CdIn₂SiN₄ (I-42m), carriers: holes by ML-HSE06 with spin-orbit coupling where it matters, averaged at 300 K => HSE06 mean hole effective mass m_h* 1.1 mₑ
Ag2BeSiO4 (I-4) by ML-HSE06 with spin-orbit coupling where it matters, averaged at 300 K, over all directions => HSE06 mean hole effective mass m_h* 3 mₑ